Estimated by a model fitted to DFT

CrB-type TaB(111) with a rhombohedral Ni3Se2(10-11) overlayer was studied in ML-predicted r²SCAN+rVV10, where its work of separation equals 2.53 J/m2.
tetragonal Ca4Sb2O(001) with a hexagonal ZnO(10-10) overlayer was studied in ML-predicted r²SCAN+rVV10, where its work of separation equals 1.23 J/m2.
cubic V3Sb(100) with a tetragonal Fe2B(001) overlayer was studied in ML-predicted r²SCAN+rVV10, where its work of separation equals 4.95 J/m2.
Sr(111) on CaWO4(001) (scheelite structure) was studied in ML-predicted r²SCAN+rVV10 (remark: this method failed a lab check: a work of adhesion's change between two substrates), where its work of separation equals 1.09 J/m2.
cubic TiC(100) with a body-centered cubic Nb(110) overlayer was studied in ML-predicted r²SCAN+rVV10, where its work of separation equals 3.88 J/m2.
the Sr-terminated SrSnO3(010)/Ir(111) interface was studied in ML-predicted r²SCAN+rVV10 (remark: this method failed a lab check: a work of adhesion's change between two substrates), where its work of separation equals 0.98 J/m2.
Within ML-predicted r²SCAN+rVV10, cubic PbS(100) with a cubic FeSi(110) overlayer is found to have a work of separation of 1.16 J/m2.
Fm-3m Ac(111) on R-3m Bi2Te3(0001) was studied in ML-predicted r²SCAN+rVV10 (remark: this method failed a lab check: work of separation), where its work of separation equals 1.27 J/m2.
Within ML-predicted r²SCAN+rVV10, P63/mmc Zr2InN(0001) on Fm-3m HoTe(100) is found to have a work of separation of 2.05 J/m2.
Within ML-predicted r²SCAN+rVV10, monoclinic HfS3(001) with a hexagonal Na3P(10-10) overlayer is found to have a work of separation of 0.38 J/m2.
Within ML-predicted r²SCAN+rVV10, P63/mcm Mn5Ge3(10-10) on Pnma Ni2Si(100) is found to have a work of separation of 3.27 J/m2.
P63/m Nb3Te4(10-10) on Fm-3m Cs2ZrCl6(110) was studied in ML-predicted r²SCAN+rVV10 (remark: this method failed a lab check: work of separation), where its work of separation equals 0.57 J/m2.